Surrogate-model predictions

Q: What does ML-HSE06 give for migration of the Pt(Si)–V(Si) pair in Si (q=0)?
A: The migration barrier is 1.4 eV.

Task: estimate the ML-estimated HSE06 result for the Be-C pair (Be(Ti)–C(i)) in antiferrodistortive SrTiO3.
Answer: Eb for Be(Ti)^2- + C(i)^0 -> (Be(Ti)-C(i))^2- (> 0 is attractive) 0.83 eV